Within ML-r2SCAN, ordered Hf0.5Zr0.5Ni3 (space group P63/mmc, #194) is found to have a free-carrier plasma energy without interband screening of 2.57 eV. Y2Au3Mo4Al (space group P-4m2) was studied in ML-r2SCAN, where its free-carrier plasma energy without interband screening equals 3.21 eV. ordered La2Hf0.5Zr0.5Rh3 (space group P3m1, #156) was studied in ML-r2SCAN, where its free-carrier plasma energy without interband screening equals 3.60 eV. Within ML-r2SCAN, Pt2Y8Ge (space group Imm2, #44) is found to have a free-carrier plasma energy without interband screening of 1.74 eV. InAg3Zr (space group Cmcm, #63) was studied in ML-r2SCAN, where its free-carrier plasma energy without interband screening equals 3.81 eV. Within ML-r2SCAN, Sr2Au3ZnSi4 (space group P-4m2) is found to have a free-carrier plasma energy without interband screening of 4.92 eV. GaFeCr12 (space group Pmma, #51) was studied in ML-r2SCAN, where its free-carrier plasma energy without interband screening equals 1.68 eV. Pt6YCa5 (space group Cmmm, #65) was studied in ML-r2SCAN, where its free-carrier plasma energy without interband screening equals 4.47 eV. Within ML-r2SCAN, Ca4Al3Zn9Au2 (space group Cmcm) is found to have a free-carrier plasma energy without interband screening of 3.72 eV. Within ML-r2SCAN, Hf2GaO4 (space group P21/m, #11) is found to have a free-carrier plasma energy without interband screening of 2.87 eV. Within ML-r2SCAN+rVV10, AuP2Se (space group R-3m, #166) is found to have a free-carrier plasma energy without interband screening of 6.28 eV. Rh29Ni3In7Zr21Y4 (space group Pmma, #51) was studied in ML-r2SCAN, where its free-carrier plasma energy without interband screening equals 2.86 eV. Sn3Ag3K (space group Pmmn, #59) was studied in ML-r2SCAN, where its free-carrier plasma energy without interband screening equals 4.08 eV. ordered GaSi0.6Ge0.4Rh2 (space group Immm, #71) was studied in ML-r2SCAN, where its free-carrier plasma energy without interband screening equals 4.51 eV. AlAuGa6 (space group P-6m2, #187) was studied in ML-r2SCAN, where its free-carrier plasma energy without interband screening equals 8.50 eV. Pt42Ni5Zn4Mg3 (space group I4, #79) was studied in ML-r2SCAN, where its free-carrier plasma energy without interband screening equals 3.50 eV. SmB5Ru6W3 (space group P6/mmm, #191) was studied in ML-r2SCAN, where its free-carrier plasma energy without interband screening equals 3.50 eV. AuPtHf (space group C2/m, #12) was studied in ML-r2SCAN, where its free-carrier plasma energy without interband screening equals 4.64 eV. Within ML-r2SCAN, AgRh4Zr (space group F-43m, #216) is found to have a free-carrier plasma energy without interband screening of 4.61 eV. NbHf2S (space group Cmcm, #63) was studied in ML-r2SCAN, where its free-carrier plasma energy without interband screening equals 3.82 eV. Within ML-r2SCAN, Zn4Pt2Ca (space group I4/mmm, #139) is found to have a free-carrier plasma energy without interband screening of 5.51 eV. ZrNiLi2 (space group Cmcm) was studied in ML-r2SCAN, where its free-carrier plasma energy without interband screening equals 3.45 eV. OLa2Ir (space group R-3m) was studied in ML-r2SCAN, where its free-carrier plasma energy without interband screening equals 3.74 eV. Within ML-r2SCAN, Au4SnAg24Zr3 (space group P-6m2, #187) is found to have a free-carrier plasma energy without interband screening of 3.65 eV.